Rough figures, taken from calculations and perturbed at random

At the approximate HSE06 level, the Zr_Y-V_O complex in bixbyite Y2O3 shows a binding energy (attraction positive) for Zr_Y(+1) + v_O(0) → Zr_Y–v_O(+1) of 0.03 eV.